Surrogate-model predictions

ML-HSE06 predicts that substitutional N on the C site and the Cl-on-C substitution side by side in diamond (remark: shallow levels aren't counted) has a -1/-2 level relative to the VBM of 5.07 eV.

estimated HSE06 predicts that C on the La sublattice as a nearest neighbour of a single C atom replacing La in hexagonal La2O3 (remark: shallow levels aren't counted) has a +4/+3 level relative to the VBM of 0.61 eV.

ML-estimated HSE06 predicts that the Ta_Hf-W_Hf complex in monoclinic HfO2 (remark: shallow levels aren't counted) has a thermodynamic charge transition level (+1/0) from the valence band of 4.5 eV.

ML-HSE06 gives sodium substituting for aluminum beside lithium in place of one aluminum atom in α-Al2O3 (remark: shallow levels aren't counted) a (-3/-4) level measured from the valence band maximum of 3.04 eV.

surrogate HSE06 gives the nearest-neighbour pair of B substituting for Ga and B substituting for Ga in wurtzite GaN (remark: shallow levels aren't counted) a +1/0 thermodynamic level (from VBM) of 0.6 eV.

ML-estimated HSE06 gives Cr at an interstitial site directly beside a single C atom replacing As in zinc-blende GaAs (remark: shallow levels aren't counted) a transition level above valence band (0/-1) of 1.34 eV.

ML-HSE06 gives the C_Si-Zn_Si pair in 3C-SiC (F-43m) (remark: shallow levels aren't counted) a location of ε(0/-1) above the valence band edge of 0.5 eV.

ML-HSE06 gives the Hf_B-Cl_i complex in BN (F-43m) (remark: shallow levels aren't counted) a transition level for +1/0 relative to the VBM of 3.11 eV.

estimated HSE06 gives As substituting for Ga paired with a P atom occupying an O site in β-Ga2O3 (remark: shallow levels aren't counted) a +3/+1 ionization level above the VBM of 1.55 eV.

estimated HSE06 gives the C_O-O_i complex in monoclinic ZrO2 (remark: shallow levels aren't counted) a ε(-2/-4) referenced to the valence band edge of 3.9 eV.